crystal & symmetry & functional & remark & glass limit of κ$_{lat}$ [W/m·K] \\
\hline
tetragonal Ca1 Ge4 & P4/mbm & ML-r²SCAN & probably metallic, and in good metals electrons carry most of the heat & 0.64 \\
tetragonal Na4 Se4 Sn1 & P-42$_1$c & ML-r²SCAN & - & 0.42 \\
triclinic Ag1 C3 N4 Na3 O2 & P-1 & ML-r2SCAN+rVV10 & - & 0.8 \\
trigonal N4 Zn4 Zr1 & P-3m1 & ML-r²SCAN & - & 1.4 \\
orthorhombic As2 La1 S1 Sb1 & Pnma & ML-r2SCAN+rVV10 & - & 0.63 \\
tetragonal In1 K1 O4 Ti1 & I-4 & ML-r²SCAN & - & 0.60 \\
MnS5F & P1 & ML-r2SCAN+rVV10 & - & 0.60 \\
tetragonal As32 Cd7 Ge8 Hf1 In16 & P-4m2 & ML-r2SCAN+rVV10 & probably metallic, and in good metals electrons carry most of the heat & 0.53 \\
Zr5CrTcPtAu & P4/nmm & ML-r²SCAN & probably metallic, and in good metals electrons carry most of the heat & 0.71 \\
tetragonal Ba3 Hf1 O9 Ti1 Zr1 & P-4m2 & ML-r²SCAN & - & 1.3 \\
monoclinic C$_{12}$H$_{14}$HgCl$_2$N$_2$ & P2$_1$/c & ML-r2SCAN+rVV10 & - & 0.64 \\
tetragonal Ba1 Ni2 P2 & I4/mmm & ML-r²SCAN & probably metallic, and in good metals electrons carry most of the heat & 0.80 \\
monoclinic Ni1 Pd1 Rh1 & Cm & ML-r²SCAN & probably metallic, and in good metals electrons carry most of the heat & 1.1 \\
In3CoAs4 & P-43m & ML-r2SCAN+rVV10 & - & 0.55 \\
rhombohedral Ca1 Ga10 O16 & R3m & ML-r²SCAN & - & 1.6 \\
Ag2CdGeNi2S2 & Fmm2 & ML-r2SCAN+rVV10 & probably metallic, and in good metals electrons carry most of the heat & 0.66 \\